CrVZrO6 (chromium vanadium zirconium oxide) in P-31c; ML-r²SCAN+U; predicted band gap 1.14 eV
ordered Si0.75Sn0.25O2 in P-43m; ML-DFT-r2SCAN; static dielectric constant κ 4.34